Machine-learning estimates, not calculations

- TaC [Fm-3m], In migration by the vacancy mechanism, rock-salt, on C's site, paired with a vacancy of C: surrogate r2SCAN migration barrier 4.71 eV
- Si3N4 [P63/m], Ta migration by the interstitial mechanism, β-phase, charge 0: ML-estimated r2SCAN migration barrier 1.12 eV
- cubic ZnS (zinc sulfide) [F$\bar{4}$3m, cubic], interstitial Hf (Hf$_{\mathrm{i}}$) diffusion, zinc-blende, q=0: surrogate r2SCAN migration barrier 1.21 eV
- MgO (magnesium oxide), interstitial Sb (Sb$_{\mathrm{i}}$) diffusion, q=+1: estimated HSE06 migration barrier 0.97 eV
- SiC [F-43m], Co migration by the interstitial mechanism, 3C, charge +2: ML-estimated HSE06 migration barrier 2.5 eV
- hexagonal WS$_{2}$ (tungsten disulfide) [P6$_{3}$/mmc, hexagonal], interstitial Ta (Ta$_{\mathrm{i}}$) diffusion, bulk 2H, q=0: ML-estimated r2SCAN migration barrier 1.66 eV
- cubic CaF$_{2}$ (calcium fluoride) [Fm$\bar{3}$m, cubic], interstitial Ga (Ga$_{\mathrm{i}}$) diffusion, fluorite-type, q=+3: ML-predicted r2SCAN migration barrier 1.92 eV
- GaP (gallium phosphide), interstitial B (B$_{\mathrm{i}}$) diffusion, q=+3: surrogate r2SCAN migration barrier 1.22 eV
- BeO [P63mc], Te migration by the vacancy mechanism, wurtzite, on O's site, paired with a vacancy of O, charge +2: ML-predicted HSE06 migration barrier 3.91 eV
- ZnO [P63mc], Nb migration by the interstitial mechanism, wurtzite, charge +4: estimated HSE06 migration barrier 1.45 eV
- GaAs (gallium arsenide), migration of the F$_{\mathrm{As}}$–V$_{\mathrm{As}}$ pair, q=+3: estimated HSE06 migration barrier 2.28 eV
- TiN (titanium nitride), migration of the Pt$_{\mathrm{N}}$–V$_{\mathrm{N}}$ pair: surrogate r2SCAN migration barrier 3.64 eV
- cubic C (carbon) [Fd$\bar{3}$m, cubic], migration of the Hf$_{\mathrm{C}}$–V$_{\mathrm{C}}$ pair, diamond-cubic, q=-1: estimated r2SCAN migration barrier 8.6 eV
- monoclinic ZrO$_{2}$ (zirconia) [P2$_{1}$/c, monoclinic], interstitial W (W$_{\mathrm{i}}$) diffusion, monoclinic, q=0: ML-r2SCAN migration barrier 2.78 eV
- AlN [P63mc], S migration by the interstitial mechanism, wurtzite, charge +2: ML-estimated HSE06 migration barrier 1.66 eV
- rhombohedral YOF (yttrium oxyfluoride) [R$\bar{3}$m, rhombohedral], migration of the Be$_{\mathrm{Y}}$–V$_{\mathrm{Y}}$ pair, rhombohedral, q=-4: ML-predicted r2SCAN migration barrier 2.52 eV
- CdTe (cadmium telluride), interstitial In (In$_{\mathrm{i}}$) diffusion, q=+1: ML-estimated r2SCAN migration barrier 0.85 eV
- cubic BN (boron nitride) [F$\bar{4}$3m, cubic], interstitial La (La$_{\mathrm{i}}$) diffusion, zinc-blende, q=+3: ML-estimated r2SCAN migration barrier 3.19 eV
- AlAs (aluminum arsenide), migration of the Cl$_{\mathrm{As}}$–V$_{\mathrm{As}}$ pair, q=+3: estimated r2SCAN migration barrier 2.39 eV
- cubic Cu$_{2}$O (cuprous oxide) [Pn$\bar{3}$m, cubic], interstitial Ti (Ti$_{\mathrm{i}}$) diffusion, cuprite, q=+2: ML-r2SCAN migration barrier 0.69 eV
- hexagonal WSe$_{2}$ (tungsten diselenide) [P6$_{3}$/mmc, hexagonal], interstitial Ge (Ge$_{\mathrm{i}}$) diffusion, bulk 2H, q=+2: ML-r2SCAN migration barrier 1.43 eV
- trigonal GeO$_{2}$ (germanium dioxide) [P3$_{1}$21, trigonal], interstitial Cr (Cr$_{\mathrm{i}}$) diffusion, α-quartz, q=+1: estimated HSE06 migration barrier 0.22 eV
- orthorhombic YF$_{3}$ (yttrium fluoride) [Pnma, orthorhombic], interstitial S (S$_{\mathrm{i}}$) diffusion, orthorhombic, q=-2: ML-estimated HSE06 migration barrier 1.09 eV
- Pt (platinum), migration of the P$_{\mathrm{Pt}}$–V$_{\mathrm{Pt}}$ pair: ML-predicted r2SCAN migration barrier 0.87 eV
- Ag (silver), migration of the Pt$_{\mathrm{Ag}}$–V$_{\mathrm{Ag}}$ pair: ML-predicted r2SCAN migration barrier 0.9 eV
- CoSi₂ (cobalt disilicide) [Fm3̄m, no. 225], cobalt-vacancy-assisted migration of cobalt-site sodium, fluorite-type: estimated r2SCAN migration barrier 2.9 eV
- monoclinic Al$_{2}$O$_{3}$ (alumina) [C2/m, monoclinic], interstitial Co (Co$_{\mathrm{i}}$) diffusion, θ-phase, q=+3: ML-predicted HSE06 migration barrier 1.33 eV
- monoclinic HfO$_{2}$ (hafnium oxide) [P2$_{1}$/c, monoclinic], interstitial Te (Te$_{\mathrm{i}}$) diffusion, monoclinic, q=+2: ML-predicted r2SCAN migration barrier 2.37 eV
- InP (indium phosphide), interstitial Hf (Hf$_{\mathrm{i}}$) diffusion, q=+1: estimated HSE06 migration barrier 1.54 eV
- GaSb (gallium antimonide), migration of the W$_{\mathrm{Ga}}$–V$_{\mathrm{Ga}}$ pair, q=0: ML-predicted r2SCAN migration barrier 2 eV
- cubic Y$_{2}$O$_{3}$ (yttrium oxide) [Ia$\bar{3}$, cubic], interstitial Bi (Bi$_{\mathrm{i}}$) diffusion, bixbyite, q=+1: ML-estimated HSE06 migration barrier 1.22 eV
- tetragonal TiO$_{2}$ (titanium dioxide) [P4$_{2}$/mnm, tetragonal], migration of the As$_{\mathrm{O}}$–V$_{\mathrm{O}}$ pair, rutile, q=+1: ML-predicted HSE06 migration barrier 1.89 eV